Machine-learning estimates, not calculations

1. α-quartz SiO2 (space group P3221), complex of a single Sr atom replacing Si and Se on the O sublattice at nearest-neighbour separation: ML-estimated HSE06 neutral complex dissociation energy 3.71 eV
2. wurtzite ZnO (space group P63mc), La on the Zn sublattice adjacent to interstitial Zn: surrogate HSE06 binding energy evaluated at the conduction band's bottom -0.3 eV
3. SiGe, ordered as zinc blende (the real alloy is random), Sn on Si's site next to interstitial O: surrogate HSE06 binding energy in the neutral charge state -0.04 eV
4. wurtzite AlN, Hf in place of one Al atom paired with a Mn atom occupying an Al site: estimated HSE06 energy released by the reaction Hf_Al(+1) + Mn_Al(+1) → Hf_Al–Mn_Al(+2) -0.36 eV
5. CaF2 (space group Fm-3m), substitutional N on the F sublattice beside Hf in place of one Ca atom: ML-estimated HSE06 pair binding energy (Hf_Ca(+2) + N_F(-2) → Hf_Ca–N_F(0)) 3.49 eV
6. θ-Al2O3, substitutional Ga on the Al site with the La-on-Al substitution as its nearest neighbour: ML-HSE06 Fermi-level-dependent binding energy at mid-gap 0.03 eV
7. bixbyite In2O3 (space group Ia-3), complex of a hafnium atom occupying an indium site and manganese on the indium site: surrogate HSE06 binding energy (positive if they attract) (Hf_In(+1) + Mn_In(0) → Hf_In–Mn_In(+1)) 0.12 eV
8. InGaZnO4 (space group P2/m), nearest-neighbor pair of substitutional yttrium on the zinc sublattice and nitrogen replacing an oxygen atom, an ordered alloy: surrogate HSE06 stabilization energy of the pair in N_O(-1) + Y_Zn(+1) → N_O–Y_Zn(0) 0.53 eV
9. wurtzite GaN (space group P63mc), Ba in place of one Ga atom paired with substitutional S on the N sublattice: estimated HSE06 equilibrium binding energy at the conduction band's bottom 0.52 eV
10. monoclinic HfO2 (space group P21/c), Cu_i-F_i pair: surrogate HSE06 defect-pair binding energy for Cu_i(+1) + F_i(-1) → Cu_i–F_i(0) 0.64 eV
11. cubic BAs (space group F-43m), Ni_B substitution next to Si in place of one B atom: estimated HSE06 binding energy of the 0 complex 0.4 eV
12. zinc-blende GaAs, Sc on Ga's site next to interstitial Cu: ML-HSE06 binding energy (positive if they attract) (Sc_Ga(0) + Cu_i(+1) → Sc_Ga–Cu_i(+1)) 0.19 eV
13. diamond cubic Si (space group Fd3̄m), Li interstitial complexed with a vanadium interstitial: ML-HSE pair binding energy for Liᵢ⁺¹ + vanadiumᵢ⁺¹ ⇌ (Liᵢ-vanadiumᵢ)⁺² (positive = bound) -0.05 eV
14. anatase (TiO2), Na at a site normally held by Ti with S at a site normally held by O as its nearest neighbour: ML-predicted HSE06 binding energy associated with Na_Ti(-3) + S_O(+2) → Na_Ti–S_O(-1) 1.2 eV
15. zinc-blende CdTe, Cu_i-Li_i complex: ML-predicted HSE06 complex binding energy with E_F at the valence band's top -0.22 eV
16. diamond-cubic Ge, interstitial F next to a Li_i interstitial: ML-predicted HSE06 fixed-charge binding energy (q = 0) 0.55 eV
17. HfZrO4 (space group Pc), Na on the Hf sublattice in the first coordination shell of the Re-on-Zr substitution, an ordered alloy: estimated HSE06 binding energy at E_F = mid-gap 1.49 eV
18. bulk hexagonal BN, Cu interstitial directly beside a single N vacancy: surrogate HSE06 complex binding energy with E_F at the valence band's top -0.59 eV
19. zinc-blende ZnTe, C-on-Zn substitution directly beside the Li_i defect: ML-HSE06 fixed-charge binding energy (q = +3) -0.49 eV
20. 2H-MoS2, Ti substituting for Mo next to Y at a Mo site: estimated HSE06 Fermi-level-dependent binding energy at the valence band's top 0.39 eV
21. B1 MgO, Sr at a site normally held by Mg immediately neighbouring substitutional Ti on the Mg site: surrogate HSE06 reaction energy gain for Sr_Mg(0) + Ti_Mg(0) → Sr_Mg–Ti_Mg(0) 0.13 eV
22. hexagonal La2O3, complex of substitutional aluminum on the lanthanum sublattice and silicon replacing a lanthanum atom: ML-predicted HSE06 neutral-state association energy 0.21 eV
23. monoclinic Ga2O3, nearest-neighbour pair of an interstitial O atom and the Lu_Ga substitutional defect: ML-predicted HSE06 binding energy for all-neutral constituents 0.42 eV
24. monoclinic ZrO2 (space group P21/c), In on Zr's site next to interstitial vanadium (V, which isn't a vacancy): ML-predicted HSE06 binding energy of the complex (energy cost of separating the pair) for Fermi level at the host's own trapped hole's level 0.36 eV
25. 4H-SiC (space group P63mc), Te occupying one C site with the Cu interstitial as its nearest neighbour: estimated HSE06 fixed-charge binding energy (q = -1) 0.56 eV
26. α-SnO (space group P4/nmm), Hf substituting for Sn adjacent to N substituting for O: surrogate HSE06 reaction energy gain for Hf_Sn(0) + N_O(-1) → Hf_Sn–N_O(-1) -0.01 eV
27. CuAu-I ordered InGaAs2 (space group P-4m2), nearest-neighbor pair of Fe on the Ga site and C substituting for Ga, an ordered alloy: surrogate HSE06 fixed-charge binding energy (q = +1) 0.09 eV
28. C (space group Fd-3m), As atom occupying a C site paired with Ti on the C site: ML-predicted HSE06 reaction energy gain for As_C(+1) + Ti_C(-1) → As_C–Ti_C(0) 1.22 eV
29. β-Si3N4, nearest-neighbour pair of substitutional Zr on the Si site and substitutional C on the Si site: ML-HSE06 binding energy for E_F pinned at mid-gap 0.73 eV
30. zinc-blende GaP (space group F-43m), extra Ni atom between lattice sites in the first coordination shell of a vacant P site: estimated HSE06 binding energy (attraction positive) for v_P(0) + Ni_i(0) → v_P–Ni_i(0) 1.35 eV
31. rhombohedral LaAlO3 (space group R-3c), Cd on La's site next to Y on La's site: estimated HSE06 neutral complex dissociation energy 0.05 eV
32. ceria (CeO2), Hf_Ce-V_O complex: ML-estimated HSE06 reaction energy gain for Hf_Ce(0) + v_O(+1) → Hf_Ce–v_O(+1) 0.36 eV